{"formula": "Ti4MoRh3", "sg": "Cm, #8", "xc": "ML-DFT-r2SCAN", "imaginary part of the interband dielectric function at 5 eV": 13}
{"formula": "La2Sc3NbZn2Cu4Si6", "sg": "P-6m2, #187", "xc": "ML-DFT-r2SCAN", "imaginary part of the interband dielectric function at 5 eV": 10}
{"formula": "VLa5Co6", "sg": "Immm, #71", "xc": "ML-DFT-r2SCAN", "imaginary part of the interband dielectric function at 5 eV": 7.3}
{"formula": "La6PtAg", "sg": "Pnna, #52", "xc": "ML-DFT-r2SCAN", "imaginary part of the interband dielectric function at 5 eV": 5.0}
{"formula": "YZr3Ti2Al2Fe10", "sg": "Pmmm", "xc": "ML-DFT-r2SCAN", "imaginary part of the interband dielectric function at 5 eV": 8.3}
{"formula": "Ba4Pd2Si", "sg": "I-42d", "xc": "ML-DFT-r2SCAN", "imaginary part of the interband dielectric function at 5 eV": 4.2}
{"formula": "Ca3PtGa3Ag2", "sg": "R3m, #160", "xc": "ML-DFT-r2SCAN", "imaginary part of the interband dielectric function at 5 eV": 5.0}
{"formula": "Sc2SrAs", "sg": "Amm2, #38", "xc": "ML-DFT-r2SCAN", "imaginary part of the interband dielectric function at 5 eV": 6.6}
{"formula": "CaAgGaSn2", "sg": "I-4m2", "xc": "ML-DFT-r2SCAN", "imaginary part of the interband dielectric function at 5 eV": 5.2}
{"formula": "CaZr4S8", "sg": "C2/m", "xc": "ML-DFT-r2SCAN", "imaginary part of the interband dielectric function at 5 eV": 5.0}
{"formula": "Ca6La2In8PdAu9", "sg": "P4/mmm, #123", "xc": "ML-DFT-r2SCAN", "imaginary part of the interband dielectric function at 5 eV": 5.7}
{"formula": "ZrRe2", "sg": "P63/mmc", "xc": "ML-DFT-r2SCAN", "imaginary part of the interband dielectric function at 5 eV": 13}
{"formula": "YNi4Si2", "sg": "Cmmm, #65", "xc": "ML-DFT-r2SCAN", "imaginary part of the interband dielectric function at 5 eV": 7.0}
{"formula": "V4SnC2As", "sg": "P-6m2, #187", "xc": "ML-DFT-r2SCAN", "imaginary part of the interband dielectric function at 5 eV": 14}
{"formula": "Sr2CoAu3", "sg": "Pmm2", "xc": "ML-DFT-r2SCAN", "imaginary part of the interband dielectric function at 5 eV": 4.6}
{"formula": "CaMgPt2Al2", "sg": "P-3m1, #164", "xc": "ML-DFT-r2SCAN", "imaginary part of the interband dielectric function at 5 eV": 5.2}
{"formula": "V3CrMn2", "sg": "P4/mmm", "xc": "ML-DFT-r2SCAN", "imaginary part of the interband dielectric function at 5 eV": 10}
{"formula": "Ca4LaAg3", "sg": "Pmm2, #25", "xc": "ML-DFT-r2SCAN", "imaginary part of the interband dielectric function at 5 eV": 3.4}
{"formula": "La4Tl3InAu20", "sg": "I-4m2, #119", "xc": "ML-DFT-r2SCAN", "imaginary part of the interband dielectric function at 5 eV": 6.4}
{"formula": "La2ZnNi2Rh", "sg": "Pmm2", "xc": "ML-DFT-r2SCAN", "imaginary part of the interband dielectric function at 5 eV": 5.7}
{"formula": "Na2MgSbTe4", "sg": "I-42m", "xc": "ML-DFT-r2SCAN", "imaginary part of the interband dielectric function at 5 eV": 7.5}
{"formula": "Ca3Cu4Ge4", "sg": "Immm, #71", "xc": "ML-DFT-r2SCAN", "imaginary part of the interband dielectric function at 5 eV": 7.1}
{"formula": "Sr2Fe6GaSi", "sg": "C2/m", "xc": "ML-DFT-r2SCAN", "imaginary part of the interband dielectric function at 5 eV": 4.9}
{"formula": "ScFe2V3", "sg": "P4/mmm, #123", "xc": "ML-DFT-r2SCAN", "imaginary part of the interband dielectric function at 5 eV": 8.5}